{"formula": "Mn2IF3", "sg": "Pc", "xc": "ML-r²SCAN", "estimated band gap [eV]": 2.5}
{"formula": "Ta3MoGe4Sb4", "sg": "C2/m", "xc": "ML-r²SCAN", "estimated band gap [eV]": 0.0}
{"formula": "InGa2Ir21", "sg": "R-3m", "xc": "ML-r²SCAN", "estimated band gap [eV]": 0.0}
{"formula": "C5H4CdN2O5", "sg": "P21/c", "xc": "ML-r²SCAN+rVV10", "estimated band gap [eV]": 3.3}
{"formula": "Sr2In12Pt3Au3", "sg": "P4/mmm", "xc": "ML-r²SCAN", "estimated band gap [eV]": 0.0}
{"formula": "SrZrTe4", "sg": "Imm2", "xc": "ML-r²SCAN+rVV10", "estimated band gap [eV]": 0.0}
{"formula": "RaSr2V4In2Si4O21", "sg": "P4mm", "xc": "ML-r²SCAN+U", "estimated band gap [eV]": 1.4}
{"formula": "ScCo2Ni2Pd", "sg": "R-3m", "xc": "ML-r²SCAN", "estimated band gap [eV]": 0.0}